- cobalt containing dissolved gallium at 600 kelvin: ML-DFT (r2SCAN) grain boundary segregation free energy -0.20 eV
- Ca<sub>3</sub>Al<sub>2</sub>N<sub>4</sub>(101) (C2/c), from the bulk band edges: ML-hybrid DFT (HSE06) IP 3.51 eV